Rough figures, taken from calculations and perturbed at random

Ge on Zr's site next to interstitial O in monoclinic ZrO2 was studied in approximate HSE06, where its binding energy (attraction positive) for Ge_Zr(0) + O_i(+2) → Ge_Zr–O_i(+2) equals 0.75 eV.

A C atom occupying a Si site next to Zn substituting for Si in silicon was studied in approximate HSE06, where its fixed-charge binding energy (q = -1) equals 0.68 eV.

Within approximate HSE06, a H interstitial beside substitutional Mg on the Hf sublattice in HfO2 (Pca21) is found to have a charge-conserving binding energy for Mg_Hf(-2) + H_i(-1) → Mg_Hf–H_i(-3) of 0.24 eV.

Within approximate HSE06, the Mg_In-V_P complex in zinc-blende InP is found to have a complex binding energy, Mg_In(-1) + v_P(+3) → Mg_In–v_P(+2) of 1.13 eV.

Within approximate HSE06, C at a Si site next to a Cu_i interstitial in α-quartz SiO2 (remark: C_Si–Cu_i can rearrange into a lower defect) is found to have an energy lowering upon pairing, C_Si(0) + Cu_i(+2) → C_Si–Cu_i(+2) of 0.67 eV.

Within approximate HSE06, the 1NN complex of interstitial F with one Mg atom in place of a host Si atom in 4H-SiC is found to have a binding energy with the Fermi level at the valence band's top of 1.55 eV.

Within approximate HSE06, a nearest-neighbor pair of an O_i interstitial and an O interstitial in Hf0.5Zr0.5O2 in hafnia's polar orthorhombic form, with Hf and Zr in alternate (001) planes is found to have a charge-conserving binding energy for O_i(0) + O_i(0) → O_i–O_i(0) of -0.07 eV.

The Mn_Ga-P_N pair in wurtzite GaN was studied in approximate HSE06, where its neutral-state association energy equals 0.3 eV.

Within approximate HSE06, the nearest-neighbour configuration of the Be_Al substitutional defect and Be on the Al sublattice in wurtzite AlN (P63mc) is found to have a fixed-charge binding energy for Be_Al(-1) + Be_Al(-1) → Be_Al–Be_Al(-2) of -0.52 eV.

Within approximate HSE06, the Ti-on-Al substitution in the first coordination shell of Y occupying one Al site in α-Al2O3 is found to have a binding energy associated with Ti_Al(-1) + Y_Al(0) + e⁻ → Ti_Al–Y_Al(-2) of 0.16 eV.

Within approximate HSE06, the first-neighbour pair formed by F substituting for O and a vacant O site in bixbyite Y2O3 is found to have a binding energy associated with F_O(+1) + v_O(0) → F_O–v_O(+1) of -0.36 eV.